Learned estimates of DFT results for known or invented materials

Q: What does ML-r2SCAN give for Zn2TeO5 [P21, no. 4] (at 300 K)?
A: The anharmonic phonon line width in % of frequency (heat-capacity-weighted average) is 3.22.

Task: estimate the ML-r2SCAN+U result for CrCa2TeO6 [P21/c, no. 14] (at 300 K).
Answer: anharmonic phonon line width in % of frequency (heat-capacity-weighted average) 1.68

Task: estimate the ML-r2SCAN+U result for ScFe2GaO6 [R3, no. 146] (at 300 K).
Answer: anharmonic phonon line width in % of frequency (heat-capacity-weighted average) 2.17

Task: estimate the ML-r2SCAN+U result for InRbSiO4 [R-3, no. 148] (at 300 K).
Answer: anharmonic phonon line width in % of frequency (heat-capacity-weighted average) 3.50

Q: What does ML-r2SCAN give for SrNdGaO4 [P212121] (at 300 K)?
A: The anharmonic phonon line width in % of frequency (heat-capacity-weighted average) is 2.65.

Task: estimate the ML-r2SCAN result for LaScO3 (lanthanum scandate) [R-3c, no. 167] (at 300 K).
Answer: anharmonic phonon line width in % of frequency (heat-capacity-weighted average) 4.70

Q: What does ML-r2SCAN+U give for Ba2MnUO6 [R-3] (at 300 K)?
A: The anharmonic phonon line width in % of frequency (heat-capacity-weighted average) is 4.68.

Q: What does ML-r2SCAN+rVV10 give for PuKSe4 [P4/nbm, no. 125] (at 300 K)?
A: The anharmonic phonon line width in % of frequency (heat-capacity-weighted average) is 2.05.

Q: What does ML-r2SCAN+rVV10 give for ThOTe (thorium oxytelluride) [P4/nmm, no. 129] (at 300 K)?
A: The anharmonic phonon line width in % of frequency (heat-capacity-weighted average) is 1.53.

Q: What does ML-r2SCAN+U give for Mn3CdSr8Ge8O4S24 [I-4, no. 82] (at 300 K)?
A: The anharmonic phonon line width in % of frequency (heat-capacity-weighted average) is 3.68.

Task: estimate the ML-r2SCAN result for CaTa2N4 [Ama2] (at 300 K).
Answer: anharmonic phonon line width in % of frequency (heat-capacity-weighted average) 1.83

Q: What does ML-r2SCAN give for Sr2SiO4 (strontium orthosilicate) [Cmc21, no. 36] (at 300 K)?
A: The anharmonic phonon line width in % of frequency (heat-capacity-weighted average) is 2.80.

Task: estimate the ML-r2SCAN+U result for Co6Mn8SrBaO24 [Cm, no. 8] (at 300 K).
Answer: anharmonic phonon line width in % of frequency (heat-capacity-weighted average) 1.32

Task: estimate the ML-r2SCAN+U result for NiIn3P2O9 [P-1, no. 2] (at 300 K).
Answer: anharmonic phonon line width in % of frequency (heat-capacity-weighted average) 3.31

Task: estimate the ML-r2SCAN result for ScNbCo2Sb2 [Pmn21] (at 300 K).
Answer: anharmonic phonon line width in % of frequency (heat-capacity-weighted average) 0.45

Q: What does ML-r2SCAN give for PdSrTeO6 [P-31c, no. 163] (at 300 K)?
A: The anharmonic phonon line width in % of frequency (heat-capacity-weighted average) is 0.84.

Task: estimate the ML-r2SCAN+rVV10 result for AlGaZnTeS3 [P1, no. 1] (at 300 K).
Answer: anharmonic phonon line width in % of frequency (heat-capacity-weighted average) 1.07

Q: What does ML-r2SCAN give for BeRh2O4 [Pnma] (at 300 K)?
A: The anharmonic phonon line width in % of frequency (heat-capacity-weighted average) is 0.38.

Task: estimate the ML-r2SCAN+rVV10 result for Tb(SH)S [P21/m] (at 300 K).
Answer: anharmonic phonon line width in % of frequency (heat-capacity-weighted average) 4.27

Q: What does ML-r2SCAN give for SrMgCu2O4 [I-42m, no. 121] (at 300 K)?
A: The anharmonic phonon line width in % of frequency (heat-capacity-weighted average) is 2.83.

Q: What does ML-r2SCAN+U give for Na2Si4BiSbO12 [P21, no. 4] (at 300 K)?
A: The anharmonic phonon line width in % of frequency (heat-capacity-weighted average) is 3.68.

Task: estimate the ML-r2SCAN result for double perovskite RuDySr2O6 (at 300 K).
Answer: anharmonic phonon line width in % of frequency (heat-capacity-weighted average) 2.62

Task: estimate the ML-r2SCAN+rVV10 result for Bi2SrO4 [C2/m, no. 12] (at 300 K).
Answer: anharmonic phonon line width in % of frequency (heat-capacity-weighted average) 3.53

Q: What does ML-r2SCAN give for Tb2O7P2 [P42/ncm, no. 138] (at 300 K)?
A: The anharmonic phonon line width in % of frequency (heat-capacity-weighted average) is 1.90.

Q: What does ML-r2SCAN give for Pr3WO9B [P63, no. 173] (at 300 K)?
A: The anharmonic phonon line width in % of frequency (heat-capacity-weighted average) is 2.48.

Q: What does ML-r2SCAN give for Sn2Zn2As3P [C2, no. 5] (at 300 K)?
A: The anharmonic phonon line width in % of frequency (heat-capacity-weighted average) is 0.75.

Task: estimate the ML-r2SCAN result for Ag9GeSb7Se7S10 [Pnma, no. 62] (at 300 K).
Answer: anharmonic phonon line width in % of frequency (heat-capacity-weighted average) 7.48

Q: What does ML-r2SCAN+U give for MoSn3O6 [R3, no. 146] (at 300 K)?
A: The anharmonic phonon line width in % of frequency (heat-capacity-weighted average) is 3.73.

Q: What does ML-r2SCAN+rVV10 give for Ba2SiSnHg2Se8 [R-3, no. 148] (at 300 K)?
A: The anharmonic phonon line width in % of frequency (heat-capacity-weighted average) is 5.58.

Task: estimate the ML-r2SCAN+U result for Ga2FeGe2Te12Mo [P42nm, no. 102] (at 300 K).
Answer: anharmonic phonon line width in % of frequency (heat-capacity-weighted average) 1.87

Task: estimate the ML-r2SCAN+rVV10 result for ThAl2N3Cl [Cm] (at 300 K).
Answer: anharmonic phonon line width in % of frequency (heat-capacity-weighted average) 1.07

Task: estimate the ML-r2SCAN result for RbCuVO4 [C2] (at 300 K).
Answer: anharmonic phonon line width in % of frequency (heat-capacity-weighted average) 4.51